Values estimated by a neural network (not simulated directly):

Formula, Symmetry, Method, Plasma energy [eV]
Mg2HfIr5B2, "P4/mbm, No. 127", ML-r2SCAN meta-GGA, 3.81